Surrogate-model predictions

When the cubic vanadium nitride (100)/cubic platinum (111) interface is calculated with ML-estimated r²SCAN+rVV10, the work of separation is 2.74 J/m². When Fd-3m C(100) on R-3m BaNiF6(10-10) is calculated with ML-estimated r²SCAN+rVV10, the work of separation is 0.9 J/m². When the orthorhombic lead bromide (001)/rhombohedral barium hexafluorogermanate (11-20) interface is calculated with ML-estimated r²SCAN+rVV10, the work of separation is 0.25 J/m². We ran ML-estimated r²SCAN+rVV10 on Fe(110) on Ta2Si(101) (CuAl2 structure) (remark: this method has passed no lab check, and failed one on pairs that react) and found that its work of separation is 4.56 J/m². When Pm-3m HoTl(100) on Pa-3 RuSe2(100) is calculated with ML-estimated r²SCAN+rVV10 (remark: this method failed a lab check: work of separation), the work of separation is 3 J/m². When the hexagonal nickel arsenide (10-10)/orthorhombic Sr3GeO (100) interface is calculated with ML-estimated r²SCAN+rVV10 (remark: this method failed a lab check: work of separation), the work of separation is 1.62 J/m². When the cubic bismuth ruthenate (110)/cubic Ta3Al2C (110) interface is calculated with ML-estimated r²SCAN+rVV10, the work of separation is 4.72 J/m². When the tetragonal Pt3Ge (112)/cubic lithium zinc phosphide (110) interface is calculated with ML-estimated r²SCAN+rVV10 (remark: this method failed a lab check: work of separation), the work of separation is 1.94 J/m². When P-3m1 SiTe2(0001) on Fm-3m Na2S(110) is calculated with ML-estimated r²SCAN+rVV10 (remark: this method failed a lab check: work of separation), the work of separation is 0.29 J/m². When the orthorhombic gallium (001)/tetragonal germanium dioxide (101) interface is calculated with ML-estimated r²SCAN+rVV10 (remark: this method failed a lab check: work of separation), the work of separation is 1.27 J/m². When the cubic vanadium (100)/rhombohedral molybdenum diboride (01-12) interface is calculated with ML-estimated r²SCAN+rVV10, the work of separation is 5.3 J/m². We ran ML-estimated r²SCAN+rVV10 on the hexagonal tungsten diboride (10-12)/cubic TiRu (100) interface and found that its work of separation is 5.09 J/m². When the orthorhombic SrSn (001)/orthorhombic scandium monosilicide (001) interface is calculated with ML-estimated r²SCAN+rVV10, the work of separation is 1.02 J/m². We ran ML-estimated r²SCAN+rVV10 on the cubic magnesium aluminate (110)/cubic beryllium telluride (110) interface and found that its work of separation is 1.43 J/m². When the tantalum nitride (10-11) (P-6m2)/tetragonal silver tetrafluoroaurate (100) interface is calculated with ML-estimated r²SCAN+rVV10 (remark: this method failed a lab check: work of separation), the work of separation is 5.17 J/m². When the cubic SrTl (100)/rhombohedral TlErS2 (0001) interface is calculated with ML-estimated r²SCAN+rVV10 (remark: this method failed a lab check: work of separation), the work of separation is 1.01 J/m². We ran ML-estimated r²SCAN+rVV10 on ruthenium aluminide (110) deposited on zinc blende-type boron nitride (110) (remark: this method failed its lab check) and found that its work of separation is 2.37 J/m². We ran ML-estimated r²SCAN+rVV10 on the cubic scandium monoselenide (100)/orthorhombic zirconium disilicide (010) interface and found that its work of separation is 3.19 J/m². When the hexagonal praseodymium (0001)/cubic niobium (110) interface is calculated with ML-estimated r²SCAN+rVV10, the work of separation is 2.77 J/m². When the cubic YPt3 (100)/cubic Ca3PN (100) interface is calculated with ML-estimated r²SCAN+rVV10 (remark: this method failed a lab check: work of separation), the work of separation is 2.67 J/m². We ran ML-estimated r²SCAN+rVV10 on the orthorhombic cobalt monoboride (110)/hexagonal cadmium (0001) interface and found that its work of separation is 2.09 J/m². We ran ML-estimated r²SCAN+rVV10 on the cubic CuAu3 (111)/rhombohedral PtCoO2 (0001) interface and found that its work of separation is 4.28 J/m². When the cubic silver (100)/orthorhombic strontium stannate (010) interface is calculated with ML-estimated r²SCAN+rVV10 (remark: this method failed a lab check: work of separation), the work of separation is 1.3 J/m². When the tetragonal calcium chromate (110)/orthorhombic Na2PtO2 (011) interface is calculated with ML-estimated r²SCAN+rVV10, the work of separation is 0.66 J/m².